# Approximate values from a learned model (not simulated directly)

crystal, symmetry, system, method, remark, result
monoclinic Co2GaB, C2/c, -, ML-PBEsol, -, room-temperature resistivity 29.6 μΩ cm
orthorhombic Sc3SbAsS, Immm, "neutral missing S atom (VS), S-rich", ML-r2SCAN, -, defect formation enthalpy ΔHf 4.71 eV
triclinic Na7Eu7Sc2P7S31, P-1, -, ML-r2SCAN+rVV10, -, me* 4.1 m₀
cubic Cr, Im-3m, Zr at infinite dilution, ML-r2SCAN, -, heat of solution with respect to the pure elemental solute 1.79 eV
Cu2ZnGeTeS3, Cm, Mg on Cu's site, "an ML model of the study of a defect (r2SCAN, against HSE06's band edges)", further charges may be stable, "formation energy of the defect with the Fermi level at mid-gap, under growth conditions that favour it 0.86 eV"
aluminum phosphate (10−12)–tantalum(110) interface, -, -, ML-r2SCAN+rVV10, this method failed a lab check, ideal work of separation 1.47 J/m^2
La3Pd4Si4, Immm, -, ML-r2SCAN, -, shear modulus 38.9 GPa
tetragonal U4TiN4, I4/m, "neutral missing N atom (VN), N-rich", ML-r2SCAN, -, defect formation enthalpy ΔHf 4.08 eV